{"compound": "Si0.82Nb0.18O2.09 glass", "method": "ML-r2SCAN with HSE06's shift", "remark": "a learned potential made the glass; this method failed a lab check", "estimated Tauc gap energy ET [eV]": 5.06}
{"compound": "amorphous Sb7Ge7Se70Te16", "method": "ML-r2SCAN with HSE06's shift", "remark": "a learned potential made the glass; this method failed a lab check", "estimated Tauc gap energy ET [eV]": 1.11}
{"compound": "Se0.57Ge0.3Ta0.13 glass", "method": "ML-r2SCAN with HSE06's shift", "remark": "a learned potential made the glass; this method failed a lab check", "estimated Tauc gap energy ET [eV]": 1.38}
{"compound": "amorphous Al69Si18Ti13 oxide", "method": "ML-r2SCAN with HSE06's shift", "remark": "a learned potential made the glass; this method failed a lab check", "estimated Tauc gap energy ET [eV]": 4.38}
{"compound": "amorphous Lu89Ta11 oxide", "method": "ML-r2SCAN with HSE06's shift", "remark": "a learned potential made the glass; this method failed a lab check", "estimated Tauc gap energy ET [eV]": 5.03}
{"compound": "Ti0.44S0.39In0.17 glass", "method": "ML-r2SCAN with HSE06's shift", "remark": "a learned potential made the glass; this method failed a lab check", "estimated Tauc gap energy ET [eV]": 2.26}
{"compound": "Te0.57Ge0.32Sb0.11 glass", "method": "ML-r2SCAN with HSE06's shift", "remark": "a learned potential made the glass; this method failed a lab check", "estimated Tauc gap energy ET [eV]": 0.46}
{"compound": "Hf0.67La0.23Si0.1O1.89 glass", "method": "ML-r2SCAN with HSE06's shift", "remark": "a learned potential made the glass; this method failed a lab check", "estimated Tauc gap energy ET [eV]": 5.61}
{"compound": "silicon lanthanum hafnium oxynitride glass (Si0.57La0.3Hf0.13O1.715N0.09)", "method": "ML-r2SCAN with HSE06's shift", "remark": "a learned potential made the glass; this method failed a lab check", "estimated Tauc gap energy ET [eV]": 5.69}
{"compound": "Se0.87In0.13 glass", "method": "ML-r2SCAN with HSE06's shift", "remark": "a learned potential made the glass; this method failed a lab check", "estimated Tauc gap energy ET [eV]": 1.28}
{"compound": "Y0.94Ta0.06O1.56 glass", "method": "ML-r2SCAN with HSE06's shift", "remark": "a learned potential made the glass; this method failed a lab check", "estimated Tauc gap energy ET [eV]": 5.13}
{"compound": "Ti0.46Nb0.27Mg0.27O1.86 glass", "method": "ML-r2SCAN with HSE06's shift", "remark": "a learned potential made the glass; this method failed a lab check", "estimated Tauc gap energy ET [eV]": 4.21}
{"compound": "Si0.62Zr0.19Al0.19O1.9 glass", "method": "ML-r2SCAN with HSE06's shift", "remark": "a learned potential made the glass; this method failed a lab check", "estimated Tauc gap energy ET [eV]": 5.84}
{"compound": "aluminum silicon germanium oxynitride glass (Al0.63Si0.3Ge0.07O1.007N0.452)", "method": "ML-r2SCAN with HSE06's shift", "remark": "a learned potential made the glass; this method failed a lab check", "estimated Tauc gap energy ET [eV]": 4.75}
{"compound": "Te0.86Hf0.14 glass", "method": "ML-r2SCAN with HSE06's shift", "remark": "a learned potential made the glass; this method failed a lab check", "estimated Tauc gap energy ET [eV]": 0.73}
{"compound": "Zr0.51Ge0.49Ox glass", "method": "ML-r2SCAN with HSE06's shift", "remark": "a learned potential made the glass; this method failed a lab check", "estimated Tauc gap energy ET [eV]": 5.14}
{"compound": "amorphous Ge34As19Te47", "method": "ML-r2SCAN with HSE06's shift", "remark": "a learned potential made the glass; this method failed a lab check", "estimated Tauc gap energy ET [eV]": 0.51}
{"compound": "Al0.53Si0.29Sr0.18O1.55 glass", "method": "ML-r2SCAN with HSE06's shift", "remark": "a learned potential made the glass; this method failed a lab check", "estimated Tauc gap energy ET [eV]": 5.98}
{"compound": "Nb0.42Zn0.27Hf0.23W0.08O2.02 glass", "method": "ML-r2SCAN with HSE06's shift", "remark": "a learned potential made the glass; this method failed a lab check", "estimated Tauc gap energy ET [eV]": 4.19}
{"compound": "amorphous Ta17Sb15Se68", "method": "ML-r2SCAN with HSE06's shift", "remark": "a learned potential made the glass; this method failed a lab check", "estimated Tauc gap energy ET [eV]": 1.54}
{"compound": "Zr0.42Si0.37La0.21O1.9 glass", "method": "ML-r2SCAN with HSE06's shift", "remark": "a learned potential made the glass; this method failed a lab check", "estimated Tauc gap energy ET [eV]": 5.58}
{"compound": "amorphous Te67P33 oxide", "method": "ML-r2SCAN with HSE06's shift", "remark": "a learned potential made the glass; this method failed a lab check", "estimated Tauc gap energy ET [eV]": 3.66}
{"compound": "magnesium silicon oxynitride glass (Mg0.54Si0.46O0.991N0.313)", "method": "ML-r2SCAN with HSE06's shift", "remark": "a learned potential made the glass; this method failed a lab check", "estimated Tauc gap energy ET [eV]": 4.96}
{"compound": "Ge0.44S0.35Sb0.21 glass", "method": "ML-r2SCAN with HSE06's shift", "remark": "a learned potential made the glass; this method failed a lab check", "estimated Tauc gap energy ET [eV]": 0.49}
{"compound": "Ti0.53Ta0.31Nb0.12Si0.04O2.21 glass", "method": "ML-r2SCAN with HSE06's shift", "remark": "a learned potential made the glass; this method failed a lab check", "estimated Tauc gap energy ET [eV]": 4.18}
{"compound": "Bi0.64Si0.24Pb0.12O1.56 glass", "method": "ML-r2SCAN with HSE06's shift", "remark": "a learned potential made the glass; this method failed a lab check", "estimated Tauc gap energy ET [eV]": 3.48}
{"compound": "amorphous Hf12Mg8Ba80", "method": "ML-r2SCAN with HSE06's shift", "remark": "a learned potential made the glass; this method failed a lab check", "estimated Tauc gap energy ET [eV]": 2.02}
{"compound": "Al0.44Si0.29B0.27O1.65 glass", "method": "ML-r2SCAN with HSE06's shift", "remark": "a learned potential made the glass; this method failed a lab check", "estimated Tauc gap energy ET [eV]": 6.65}
{"compound": "Pb0.59Zr0.41O1.41 glass", "method": "ML-r2SCAN with HSE06's shift", "remark": "a learned potential made the glass; this method failed a lab check", "estimated Tauc gap energy ET [eV]": 2.98}
{"compound": "amorphous La50Y44Al6 oxynitride with 29% N", "method": "ML-r2SCAN with HSE06's shift", "remark": "a learned potential made the glass; this method failed a lab check", "estimated Tauc gap energy ET [eV]": 3.10}
{"compound": "Bi0.59Sb0.2Hf0.15Se0.06 glass", "method": "ML-r2SCAN with HSE06's shift", "remark": "a learned potential made the glass; this method failed a lab check", "estimated Tauc gap energy ET [eV]": 0.84}
{"compound": "amorphous Si60Li20Al11Y9 oxide", "method": "ML-r2SCAN with HSE06's shift", "remark": "a learned potential made the glass; this method failed a lab check", "estimated Tauc gap energy ET [eV]": 6.73}